ML-r2SCAN with HSE06 band edges predicts that a cerium-for-yttrium substitution in GeO8Y4 (Pnma, No. 62) (optimal growth conditions for forming the defect) (remark: further charges may be stable) has a formation energy with Fermi level in mid gap of 0.06 eV. ML-HSE06 + SOC predicts that the InxGa1−xAs (x = 0.5)/Al0.6875Ga0.3125As0.125Sb0.875 heterojunction, coherently strained to (110)-oriented GaAs (remark: this method failed a lab check) has an electron barrier from the first layer into the second of 0.22 eV. ML-r²SCAN predicts that TiNi2Ga on SiGe (001) has an interface energy of 0.56 J/m². ML-r2SCANh gives B3S6Sc (C2, No. 5) a static dielectric constant of 8.0. ML-r²SCAN predicts that amorphous aluminum hafnium silicon oxide (Al0.45Hf0.3Si0.25O1.775) (remark: a learned potential made the glass) has a static dielectric constant of 9.7. ML-r²SCAN gives GaPtSi (R-3m, No. 166) a shear modulus of 24.2 GPa. ML-r²SCAN gives TiSb on InGaAs2(001) an interface energy of 0.37 J/m². ML-r2SCAN+rVV10 predicts that C9H11Cd2NO13 (P-1, No. 2) has a hole mass of 7.9 m_e. ML-HSE predicts that a tin-on-lithium antisite in KLiSn2Te3 (P6_3mc, No. 186) (remark: further charges may be stable) has a transition level above valence band (0/-1) of 1.07 eV. ML-r²SCAN predicts that amorphous SiPbAlSrON (22.5 at.% Si, 10 at.% Pb, 6.9 at.% Al, 3.9 at.% Sr, 31.8 at.% O and 25 at.% N) (remark: a learned potential made the glass) has a static dielectric constant of 11.5. ML-r2SCAN+rVV10 predicts that cubic Si (111) with a hexagonal MoS2 (0001) overlayer, fit 3 (remark: this method failed a lab check) has a work of separation of 0.75 J/m². ML-r2SCAN with HSE06 band edges gives a titanium-for-silicon substitution in silicon carbide (P3m1, No. 156) (optimal growth conditions for forming the defect) (remark: further charges may be stable) a formation energy with Fermi level in mid gap of 2.27 eV. ML-r2SCAN+rVV10 with HSE06 band edges predicts that the M'-GdTaO4 (001)/monoclinic Ga2Se3 (010) heterojunction (remark: 4f levels left out) has a valence offset (film less substrate) of -3.06 eV. ML-r2SCAN+rVV10 with HSE06 band edges predicts that the Ti (0001)–α-cristobalite-type SiO2 (001) interface has an electron barrier of 2.71 eV. ML-r2SCAN+rVV10 with HSE06 band edges gives a lithium-for-cadmium substitution in Cd3S2Se (Fdd2, No. 43) (optimal growth conditions for forming the defect) (remark: further charges may be stable) a formation energy with Fermi level in mid gap of 0.45 eV. ML-r2SCAN+rVV10 predicts that Fm-3m CaF2(110) on Cmce KO(111) (remark: this method failed a lab check) has a work of separation of 0.58 J/m². ML-r²SCAN gives Sr2Mn9Ga2Ni9Rh2 (P1) an estimated band gap of 0.00 eV. ML-r²SCAN predicts that Al9Ca2Zr (R-3m, No. 166) has an estimated band gap of 0.00 eV. ML-r²SCAN gives amorphous SiO2/HfO2 with a mixed-oxide dipole layer (75% Be, 25% Pm) (remark: a learned potential made the glass; this method failed a lab check; the HfO2 is largely crystalline) a threshold shift of -0.128 V. ML-r2SCAN+rVV10 predicts that Lu3O14PbRhSn3 (P2_12_12_1, No. 19) has a mean electron effective mass of 0.45 electron masses. an ML model of the study of adsorption in HSE06 (starting from r2SCAN's structures) gives the (0001) facet of Cu2GdP2Rh (P-3m1, No. 164) an adsorption energy of H by HSE06 of -0.31 eV. ML-HSE gives the indium vacancy in Ba2GdInSe5 (Cmc2_1, No. 36) (remark: further charges may be stable) a transition level above valence band (0/-1) of 0.79 eV. ML-r2SCAN+rVV10 with HSE06 band edges gives Ag(111) on BN(110) (zinc blende structure) an electron barrier of 2.07 eV. ML-r2SCAN+rVV10 predicts that the Ta (110)–VC (110) interface (remark: this method failed a lab check) has a work of separation of 5.74 J/m².